1. amorphous Ga23Si11Se66: ML-HSE (remark: a learned potential made the glass) predicted E_gap (excl. tail states) 2.43 eV
2. non-crystalline SiLaON (27.7 at.% Si, 9.7 at.% La, 47.5 at.% O and 15 at.% N): ML-r²SCAN (remark: a learned potential made the glass) predicted E_g (with band tails) 3.47 eV
3. non-crystalline silicon aluminum scandium oxide (Al/(Si+Al+Sc) = 0.45, Sc/(Si+Al+Sc) = 0.05): ML-HSE (remark: a learned potential made the glass) predicted E_g (with band tails) 5.68 eV
4. non-crystalline silicon magnesium titanium oxide (Mg/(Si+Mg+Ti) = 0.41, Ti/(Si+Mg+Ti) = 0.08): ML-HSE (remark: a learned potential made the glass) predicted E_g (with band tails) 4.58 eV
5. amorphous As30Ge19Ga10S41: ML-r2SCAN+D3 (remark: a learned potential made the glass) predicted E_gap (excl. tail states) 1.64 eV
6. non-crystalline strontium aluminum silicon magnesium oxide (Al/(Sr+Al+Si+Mg) = 0.31, Si/(Sr+Al+Si+Mg) = 0.26, Mg/(Sr+Al+Si+Mg) = 0.07): ML-r²SCAN (remark: a learned potential made the glass) predicted E_g (with band tails) 4.09 eV
7. non-crystalline Ge–As–Te (49 at.% Ge, 6 at.% As and 45 at.% Te): ML-r2SCAN+D3 (remark: a learned potential made the glass) predicted E_gap (excl. tail states) 0.99 eV
8. non-crystalline silicon aluminum tantalum oxide (Al/(Si+Al+Ta) = 0.11, Ta/(Si+Al+Ta) = 0.05): ML-r²SCAN (remark: a learned potential made the glass) predicted E_g (with band tails) 4.42 eV
9. non-crystalline Ge–As–Te (26 at.% Ge, 20 at.% As and 54 at.% Te): ML-r2SCAN+D3 (remark: a learned potential made the glass) predicted E_gap (excl. tail states) 0.99 eV
10. non-crystalline SiAlON (32.6 at.% Si, 3.6 at.% Al, 50.4 at.% O and 13.4 at.% N): ML-r²SCAN (remark: a learned potential made the glass) predicted E_g (with band tails) 4.07 eV
11. amorphous Al56Mg36Ta8 oxide: ML-r²SCAN (remark: a learned potential made the glass) predicted E_g (with band tails) 3.98 eV
12. non-crystalline silicon magnesium strontium oxide (Mg/(Si+Mg+Sr) = 0.35, Sr/(Si+Mg+Sr) = 0.29): ML-r²SCAN (remark: a learned potential made the glass) predicted E_g (with band tails) 4.11 eV
13. non-crystalline Si-Ti-O (cation ratio Si:Ti = 89:11): ML-r²SCAN (remark: a learned potential made the glass) predicted E_g (with band tails) 4.07 eV
14. amorphous Ge18Si21As10Se51: ML-r2SCAN+D3 (remark: a learned potential made the glass) predicted E_gap (excl. tail states) 1.76 eV
15. amorphous Sb35Ge14As8Te32Se11: ML-HSE (remark: a learned potential made the glass) predicted E_gap (excl. tail states) 1.28 eV
16. amorphous Sb24Hg67S9: ML-r2SCAN+D3 (remark: a learned potential made the glass) predicted E_gap (excl. tail states) 1.51 eV
17. amorphous Sb27Te73: ML-HSE (remark: a learned potential made the glass) predicted E_gap (excl. tail states) 1.09 eV
18. non-crystalline As–Se–O (35 at.% As, 13 at.% Se and 52 at.% O): ML-HSE (remark: a learned potential made the glass) predicted E_gap (excl. tail states) 3.20 eV
19. non-crystalline SiMgTiON (25.2 at.% Si, 8.5 at.% Mg, 3.3 at.% Ti, 57.2 at.% O and 5.7 at.% N): ML-r²SCAN (remark: a learned potential made the glass) predicted E_g (with band tails) 2.66 eV
20. non-crystalline Si–Se–S (21 at.% Si, 7 at.% Se and 72 at.% S): ML-r2SCAN+D3 (remark: a learned potential made the glass) predicted E_gap (excl. tail states) 2.65 eV
21. non-crystalline Ga–Ge–As–S (13 at.% Ga, 42 at.% Ge, 6 at.% As and 39 at.% S): ML-r2SCAN+D3 (remark: a learned potential made the glass) predicted E_gap (excl. tail states) 1.49 eV
22. non-crystalline Si–Te–S (20 at.% Si, 19 at.% Te and 61 at.% S): ML-r2SCAN+D3 (remark: a learned potential made the glass) predicted E_gap (excl. tail states) 1.77 eV
23. non-crystalline Ge–Si–Te–Se (21 at.% Ge, 10 at.% Si, 57 at.% Te and 12 at.% Se): ML-r2SCAN+D3 (remark: a learned potential made the glass) predicted E_gap (excl. tail states) 1.08 eV
24. non-crystalline scandium tantalum oxide (Ta/(Sc+Ta) = 0.13): ML-HSE (remark: a learned potential made the glass) predicted E_g (with band tails) 4.94 eV
25. non-crystalline silicon yttrium oxide (Y/(Si+Y) = 0.47): ML-r²SCAN (remark: a learned potential made the glass) predicted E_g (with band tails) 4.65 eV
26. amorphous As25Sb8Ge5Se56Te6: ML-HSE (remark: a learned potential made the glass) predicted E_gap (excl. tail states) 2.06 eV
27. amorphous Mg44Sc43Si13 oxide: ML-HSE (remark: a learned potential made the glass) predicted E_g (with band tails) 5.10 eV
28. amorphous As69Sr31 oxide: ML-r²SCAN (remark: a learned potential made the glass) predicted E_g (with band tails) 3.33 eV
29. amorphous Sb26Si12Te62: ML-HSE (remark: a learned potential made the glass) predicted E_gap (excl. tail states) 1.44 eV
30. non-crystalline Si–Sb–S (9 at.% Si, 39 at.% Sb and 52 at.% S): ML-r2SCAN+D3 (remark: a learned potential made the glass) predicted E_gap (excl. tail states) 1.68 eV
31. amorphous La45Si45Al10 oxide: ML-r²SCAN (remark: a learned potential made the glass) predicted E_g (with band tails) 4.52 eV
32. non-crystalline aluminum tantalum silicon oxide (Ta/(Al+Ta+Si) = 0.26, Si/(Al+Ta+Si) = 0.11): ML-HSE (remark: a learned potential made the glass) predicted E_g (with band tails) 5.05 eV